Within ML-r2SCAN, an Ag2Ge2Te(001) slab [I4_1/amd] is found to have a surface energy of 0.41 J/m2.
Within ML-r2SCAN, a Bi2Rh2N7(100) slab [Fd-3m] is found to have a surface energy of 0.64 J/m2.
Within ML-r2SCAN, the (110) surface of Au2GeSeS2 [Cmc21] is found to have a surface energy of 0.18 J/m2.
Within ML-r2SCAN, the (111) surface of ZrSc2Zn2N2 [P4/mmm] is found to have a surface energy of 1.42 J/m2.